| compound | method | remark | work of separation [J m⁻²] |
|---|---|---|---|
| NbO2(100)/Xe(110) interface | ML-r2SCAN+rVV10 | this method failed a lab check | 0.21 |
| Zn3P2(001)/NaCl(100) interface | ML-r2SCAN+rVV10 | this method failed a lab check | 0.37 |
| KMgF3(100)/GdNbO4(010) interface | ML-r2SCAN+rVV10 | this method failed a lab check | 0.91 |
| NiB(010)/RbTbS2(0001) interface | ML-r2SCAN+rVV10 | this method failed a lab check | 0.36 |